Estimates, from a fitted model

Each compound, then its ML-estimated polycrystalline bulk modulus [GPa]
Nb2AlB = 182
Ga1.99Cu0.01O3 = 189
hafnium pyrophosphate = 100
C2Cl3 = 9.0
Zr3TaFe8 = 168
ScNb3Co2Mo12 = 238
VAsIr = 192
PNb2O5 = 115
H3AlCN (P63/mmc) = 15.1
CrAsS3 = 35.1
AlCePd2 = 94
Cs0.83Fe1.6856Ba0.0344Se2 = 21.5
Cs3Ca2Br7 = 16.7
CsEuAs4O12 = 51
TiSnS (P4/nmm) = 102
Fe2BeO4 = 194
Al0.76In0.04Co6.32W0.88 = 208
Ir0.9Co0.1Sb3 = 113
La4Co3O8 = 123
CuOs2O6 = 230
K0.7968Na0.0332Fe1.72Se2 = 24.9
KLi4AlH8 = 28.6
Ir4Rh = 331
V6Zn3Sn2O22 = 82
K7Sr2TlO7 = 48.3
Mn2Co2NiS2O2 = 96
OGe = 39.6
Fe2.76Cr0.24N = 182
Os3Ga = 309
Mg3Sb1.97Te0.03 (P-3m1) = 38.9
BaBrCl7Sn3 = 24.8
MnS2O4 = 40.5